Surrogate-model predictions

* monoclinic HfO2 (P21/c), W on Hf's site next to interstitial Li: surrogate HSE binding energy (positive means attraction) for W_Hf^{+} + Li_i^{+} ⇌ (W_Hf-Li_i)^{2+} -0.05 eV